Learned estimates of DFT results for possibly hypothetical materials.

Within ML-HSE06 with spin-orbit coupling where it matters, orthorhombic CrVLa2O6 (space group Pnma) (carriers: electrons) is found to have a mean electron mass of 3 electron masses.

CdxMg1−xS (x = 0.4375)/AlAs1−xPx (x = 0.3125), pseudomorphic on InP(001) was studied in ML-HSE06+SOC (remark: this method failed a lab check), where its electron barrier from the first layer into the second equals 0.0 eV.